Estimates for ideal, clean interfaces

| Formula | Functional | Remark | Work of separation [J/m²] |
|---|---|---|---|
| P63/mmc Ta4AlC3(0001) on Fm-3m Ni(111) | ML-predicted r2SCAN+rVV10 | - | 5.24 |
| tetragonal Mo₅Si₃ (100)/orthorhombic CaBr₂ (010) interface | ML-predicted r2SCAN+rVV10 | this method failed a lab check: work of separation | 0.76 |
| cubic NdMg₂ (110)/orthorhombic ScGe (001) interface | ML-predicted r2SCAN+rVV10 | - | 1.86 |
| cubic Ag (110)/tetragonal TaAs (101) interface | ML-predicted r2SCAN+rVV10 | - | 1.87 |